Surrogate-model predictions

C on Al's site next to Re on Al's site in α-Al2O3 (space group R-3c) was studied in surrogate HSE06, where its binding energy (positive if they attract) (C_Al(+1) + Re_Al(0) → C_Al–Re_Al(+1)) equals 1.37 eV.
Within ML-predicted HSE06, Re on Ga's site next to interstitial Fe in beta-Ga2O3 (space group C2/m) is found to have a binding energy (positive if they attract) (Re_Ga(+1) + Fe_i(+1) → Re_Ga–Fe_i(+2)) of -0.26 eV.
Within ML-predicted HSE06, the Zn$_{In}$–Si$_{O}$ center in c-In$_2$O$_3$ is found to have a binding energy (positive if they attract) (Fermi level at the conduction band's bottom) of 0.93 eV.
Within ML-estimated HSE06, the Y$_{Hf}$–Te$_{O}$ center in polar orthorhombic HfO$_2$ (space group Pca2$_1$) is found to have a binding energy (positive if they attract) (Fermi level at the conduction band's bottom) of 0.18 eV.
Within ML-HSE06, the Ga$_{Si}$–Ga$_{N}$ center in beta-Si$_3$N$_4$ is found to have a binding energy (positive if they attract) (Fermi level at mid-gap) of 0.15 eV.
Within surrogate HSE06, the K$_{i}$–Ti$_{Zr}$ center in monoclinic ZrO$_2$ (space group P2$_1$/c) is found to have a binding energy (positive if they attract) (Fermi level at the conduction band's bottom) of 0.81 eV.
Within ML-predicted HSE06, the Na$_{i}$–Se$_{Si}$ center in Si-I is found to have a binding energy (positive if they attract) (Se_Si(+1) + Na_i(+1) → Se_Si–Na_i(+2)) of -0.21 eV.